KNpTeO5 (space group C2/c) by ML-r²SCAN -> mean electron mass 8.2 m_e
IrY on amorphous HfO2 by ML-r²SCAN (remark: a learned potential made the glass) -> unrelaxed work of separation 3.20 J/m²
La5In10H4Au2O6 (space group R-3m), (10-110) surface by ML-r²SCAN -> surface energy 0.63 J/m2
Cs2MgF4 (space group I4/mmm), at 300 K by ML-r²SCAN -> isotopically pure lattice thermal conductivity 2.56 W/(m K)
Li3N(10-10) with a TiAl(110) overlayer by ML-r²SCAN+rVV10 with HSE06 band edges (remark: this method failed a lab check) -> electron barrier 0.08 eV
Na3InCl6 (space group P21212) by ML-r²SCAN -> electronic permittivity 2.66
In0.75Ga0.25As0.6875P0.3125/In0.6875Ga0.3125As0.5P0.5 heterostructure, (001) orientation, at the in-plane lattice constant of In0.5Al0.5As by ML-HSE06 with spin–orbit coupling (remark: this method failed a lab check) -> electron barrier from the first layer into the second 0.11 eV
Zr9Ni2Ge3Pd4(10-3) (space group P21/m) by ML-r²SCAN -> surface energy 1.72 J/m2
a-Si0.9Nb0.1O2.05/GaN stack by ML-r²SCAN with hybrid band edges (remark: a learned potential made the glass; this method failed a lab check) -> electron barrier 2.87 eV
Ho7ErP8Pt4 (space group P63/mmc) by ML-r²SCAN -> phonon-limited resistivity at 300 K 57 μΩ cm
Ca5NiO6 (space group P-3m1) by ML-r²SCAN -> predicted band gap 2.84 eV
Ca5Se8 (space group C2/m), Se vacancy by ML-r²SCAN with HSE06 band edges (remark: further charges may be stable) -> transition level above valence band (+1/0) 0.28 eV